Estimates for ideal, clean interfaces

{"formula": "Fm-3m Ar(100) on R-3m LiRhO2(0001)", "xc": "ML-predicted r2SCAN+rVV10", "work of separation [J/m²]": 0.13}
{"formula": "orthorhombic Ir₂Si (001)/rhombohedral KDyS₂ (0001)", "xc": "ML-predicted r2SCAN+rVV10", "remark": "this method failed a lab check: work of separation", "work of separation [J/m²]": 0.46}
{"formula": "Y₂Si₂O₇ (110) (thortveitite structure) with a Rh (001) overlayer", "xc": "ML-predicted r2SCAN+rVV10", "remark": "this method failed a lab check: a work of adhesion's change between two substrates", "work of separation [J/m²]": 1.34}
{"formula": "Fm-3m NdSb(100) on F-43m SiC(110)", "xc": "ML-predicted r2SCAN+rVV10", "remark": "this method failed a lab check: work of separation", "work of separation [J/m²]": 1.92}